# Estimates from a network trained on simulations

Ba2TiS4 (P21/m), Nb on Ti's site, in the growth that favours it most | ML-r²SCAN+rVV10 with HSE06 band edges (remark: further charges may be stable) | defect formation energy E^f for a mid-gap Fermi level: 0.31 eV
Pr16Bi15CoO48 (P1) | ML-DFT-r2SCAN | heat of formation: -2.42 eV atom⁻¹
NiS(11-20) contact on BiInO<sub>3</sub>(010), fit 2 | ML-r²SCAN+rVV10 with HSE06 band edges (remark: this method failed a lab check) | E<sub>c</sub> − E<sub>F</sub> at the interface: 1.75 eV
NbWCo2 (P21/m) | ML-DFT-r2SCAN | unscreened plasma frequency: 3.07 eV
Cr<sub>2</sub>NaO<sub>9</sub>Ti<sub>2</sub> (No. 6) | ML-DFT-r2SCAN | clamped-ion permittivity ε<sub>∞</sub> computed with the r2SCAN functional: 6.59
Ga<sub>5</sub>HfLa<sub>3</sub>O<sub>14</sub> (No. 150) | ML-DFT-HSE06 | electronic dielectric constant: 3.64
Sr0.5Ca0.5Zr0.5Ti0.5O3/CaHf0.5Sn0.5O3 on NaNb0.75Sb0.25O3(001) | an ML model of a dielectric-dependent hybrid with spin–orbit coupling (remark: this method failed a lab check) | CBO (CaHf<sub>0.5</sub>Sn<sub>0.5</sub>O<sub>3</sub> − Sr<sub>0.5</sub>Ca<sub>0.5</sub>Zr<sub>0.5</sub>Ti<sub>0.5</sub>O<sub>3</sub>): 1.83 eV
Ag<sub>14</sub>Ba<sub>2</sub>GeSi<sub>2</sub> (No. 107) | ML-DFT-r2SCAN | unscreened plasma frequency: 3.67 eV